dimolybdenum nitride (001) on zinc tin antimonide (100) / ML-r2SCAN+rVV10 with HSE06 band edges (remark: this method failed a lab check) / n-type Schottky barrier: 0.46 eV